Properties predicted by machine learning (not simulated directly):

With ML-r²SCAN+rVV10, we obtain for glassy silicon boron yttrium oxynitride (Si₀.₄₃B₀.₃₄Y₀.₂₃O₁.₀₀₅N₀.₄₇₃) (remark: a learned potential made the glass) a formation energy relative to the pure elements of -2.42 eV atom⁻¹.

Calculations on monolayer MoTe2 on Pb(110) with ML-r²SCAN+rVV10 yield a work of adhesion W_adh for rigid separation of 0.43 J m-2.